orthorhombic Rb₂SrSe₅S (space group Pmmn, #59) | ML-r2SCAN+rVV10 | electron effective mass m*: 0.50 m_0
monoclinic KAuGeS₃ (space group P2₁/c, #14) | ML-r2SCAN+rVV10 | electron effective mass m*: 0.70 m_0